HfN3P (C2/c) by ML-r2SCAN (remark: without LO-TO splitting) -> highest phonon wavenumber at q = 0 (without LO–TO splitting) 1110 cm^-1